Surrogate-model predictions

## R3c BiFeO3(11-20) on Pnnm InS(100)
ML-predicted r²SCAN+rVV10 results
work of separation: 0.52 J/m²

## P6322 Ni3N(0001) on Pnma SnS(100)
ML-predicted r²SCAN+rVV10 results
remark: this method failed a lab check: work of separation
work of separation: 1.71 J/m²